Surrogate-model predictions

{"formula": "AuCu3-type TmIn3(110)/monoclinic Hf2Te(100) interface", "xc": "ML-estimated r2SCAN+rVV10", "ideal work of separation [J/m2]": 1.49}
{"formula": "hexagonal Ta2AlC(0001)/tetragonal WSi2(110) interface", "xc": "ML-estimated r2SCAN+rVV10", "ideal work of separation [J/m2]": 5.21}
{"formula": "cubic ZrB12(100)/orthorhombic Bi2GeO5(100) interface", "xc": "ML-estimated r2SCAN+rVV10", "remark": "this method failed a lab check: work of separation", "ideal work of separation [J/m2]": 2.48}
{"formula": "δ-Ni2Si(100)/cubic Cs2PtCl6(100) interface", "xc": "ML-estimated r2SCAN+rVV10", "remark": "this method failed a lab check: work of separation", "ideal work of separation [J/m2]": 0.57}
{"formula": "hexagonal MoN(10-10)/orthorhombic ZrPtGe(100) interface", "xc": "ML-estimated r2SCAN+rVV10", "ideal work of separation [J/m2]": 3.94}
{"formula": "tetragonal Ga2AsP(100) [zincblende (110)]/cubic SrMnO3(110) interface", "xc": "ML-estimated r2SCAN+rVV10", "ideal work of separation [J/m2]": 1.46}
{"formula": "hexagonal Ti3Se4(10-10)/cubic ZrRh3(111) interface", "xc": "ML-estimated r2SCAN+rVV10", "ideal work of separation [J/m2]": 2.41}
{"formula": "Pm-3m HoHg(110) on Pca21 ZrO2(110)", "xc": "ML-estimated r2SCAN+rVV10", "remark": "this method failed a lab check: work of separation", "ideal work of separation [J/m2]": 2.56}
{"formula": "Fm-3m RbCl(100) on Cc Ga2Se3(010)", "xc": "ML-estimated r2SCAN+rVV10", "ideal work of separation [J/m2]": 0.29}
{"formula": "rhombohedral KDyS2(10-14)/spinel ZnCr2O4(100) interface", "xc": "ML-estimated r2SCAN+rVV10", "ideal work of separation [J/m2]": 1.4}
{"formula": "P42/mnm IrO2(100) on Pm-3m NbRh3(110)", "xc": "ML-estimated r2SCAN+rVV10", "ideal work of separation [J/m2]": 3.97}
{"formula": "L12 ThRh3(111)/cubic CoGa(110) interface", "xc": "ML-estimated r2SCAN+rVV10", "ideal work of separation [J/m2]": 3.47}
{"formula": "monoclinic SrBi2O4(100)/tetragonal ZrO2(001) interface", "xc": "ML-estimated r2SCAN+rVV10", "ideal work of separation [J/m2]": 0.51}
{"formula": "rhombohedral Ti2O3(01-12)/tetragonal InGaP2(100) [zincblende (110)] interface", "xc": "ML-estimated r2SCAN+rVV10", "remark": "this method failed a lab check: work of separation", "ideal work of separation [J/m2]": 0.77}
{"formula": "Pm-3m SrMg(100) on Fddd TiSi2(111)", "xc": "ML-estimated r2SCAN+rVV10", "ideal work of separation [J/m2]": 1.86}
{"formula": "orthorhombic VB(111)/hexagonal FeSn(20-21) interface", "xc": "ML-estimated r2SCAN+rVV10", "ideal work of separation [J/m2]": 3.17}